Machine-learning estimates, not calculations

According to estimated r²SCAN+rVV10, Mo$_{2}$GaC(10$\bar{1}$0)/YB$_{12}$(110) has a work of separation W$_{sep}$ of 2.6 J m-2.

At the estimated r²SCAN+rVV10 level, VTc(100)/Hf$_{2}$Si(101) shows a work of separation W$_{sep}$ of 4.5 J m-2.

According to estimated r²SCAN+rVV10, PtGe$_{2}$(110)/NbSe$_{2}$(0001) has a work of separation W$_{sep}$ of 0.6 J m-2.

At the estimated r²SCAN+rVV10 level, Gd$_{2}$BiO$_{2}$(001)/BaTe(100) (remark: this method failed a lab check: work of separation) shows a work of separation W$_{sep}$ of 1 J m-2.

At the estimated r²SCAN+rVV10 level, Au(111)/NiBr$_{2}$(0001) (remark: this method failed a lab check: work of separation) shows a work of separation W$_{sep}$ of 0.5 J m-2.

According to estimated r²SCAN+rVV10, KCl(110)/B(10$\bar{1}$1) has a work of separation W$_{sep}$ of 1 J m-2.

At the estimated r²SCAN+rVV10 level, Sr(001) on TiAl-ended Ti3AlN(111) (antiperovskite structure) (remark: this method has passed no lab check, and failed one on pairs that react) shows a work of separation W$_{sep}$ of 1.6 J m-2.

According to estimated r²SCAN+rVV10, Ti$_{5}$Al$_{2}$C$_{3}$(0001)/Zr$_{5}$Si$_{3}$(0001) has a work of separation W$_{sep}$ of 4 J m-2.

At the estimated r²SCAN+rVV10 level, NbPd$_{3}$(101)/CoSi$_{2}$(110) shows a work of separation W$_{sep}$ of 3.8 J m-2.

At the estimated r²SCAN+rVV10 level, AuSn(0001)/ZrRh$_{3}$(110) shows a work of separation W$_{sep}$ of 3.1 J m-2.

At the estimated r²SCAN+rVV10 level, Pt$_{2}$B(0001)/Ti$_{5}$Al$_{2}$C$_{3}$(0001) shows a work of separation W$_{sep}$ of 5.9 J m-2.

According to estimated r²SCAN+rVV10, ScGe$_{2}$(021)/Co$_{2}$FeAl(100) has a work of separation W$_{sep}$ of 4.3 J m-2.